A fitted model's guesses for real and hypothetical materials:

Crystal, Symmetry, System, Functional, Remark, Ionization energy [eV]
CuK2AsTe2, "P21, #4", (30-1) surface plane, ML-r²SCAN+rVV10, -, 3.87
PrBi3Se6, P21/m, (001) surface, ML-r²SCAN+rVV10, 4f levels left out, 5.61
In2SiSe4, "I222, #23", (010) surface plane, ML-r²SCAN+rVV10, -, 5.62
PbDy2S4, "I-42d, #122", (100) surface plane, ML-DFT-r2SCAN, 4f levels left out, 5.21
K2TlP3O9·4H2O, "P-1, #2", (001) surface plane, ML-r²SCAN+rVV10, -, 6.83
ThGeS4, I41/amd, (100) surface, ML-DFT-r2SCAN, -, 6.48
Cr2MnSnO6, "P21/c, #14", (111) surface plane, ML-r²SCAN+U, -, 5.52
La2Ga4O8Te, "P4/mmm, #123", (001) surface plane, ML-r²SCAN+rVV10, -, 6.05
La2YB3O9, "C2/c, #15", (021) surface plane, ML-DFT-r2SCAN, -, 6.24
ZnCuMo2O8, "P2221, #17", (100) surface plane, ML-DFT-r2SCAN, -, 7.59
K2NaMg5P9, "P3m1, #156", (11-22) surface plane, ML-DFT-r2SCAN, -, 3.47
KScSe2, "R-3m, #166", (20-25) surface plane, ML-r²SCAN+rVV10, -, 4.69
ordered CsSn0.5Ge0.5, "I-4c2, #120", (100) surface plane, ML-DFT-r2SCAN, -, 2.11
BaCu(TeO3)2, "C2/c, #15", (001) surface plane, ML-DFT-r2SCAN, -, 5.15
Mg4CaO5, "I4/m, #87", (110) surface plane, ML-r²SCAN+rVV10, -, 4.68
Y2VO5, "Cmc21, #36", (110) surface plane, ML-r²SCAN+rVV10, -, 3.56
ordered GaSb0.5As1.5, "P31, #144", (0001) surface plane, ML-r²SCAN+rVV10, -, 4.79
trilithium niobate (Li3NbO4), "I-43m, #217", (100) surface plane, ML-DFT-r2SCAN, -, 6.25
Lu3Mg2CrPo8, "R-3m, #166", (10-11) surface plane, ML-DFT-r2SCAN, -, 4.72
NaCuMgTe2, "P3m1, #156", (11-20) surface plane, ML-DFT-r2SCAN, -, 4.40
Ba3YGa2O8, "C2/m, #12", (312) surface plane, ML-DFT-r2SCAN, -, 4.74
Ca24IrN15, R-3, (40-41) surface, ML-DFT-r2SCAN, -, 2.32
Sr5Nb2O9(O2), C2/c, (11-1) surface, ML-r²SCAN+rVV10, -, 3.90
AlGaAs2, I-42d, (102) surface, ML-r²SCAN+rVV10, -, 5.43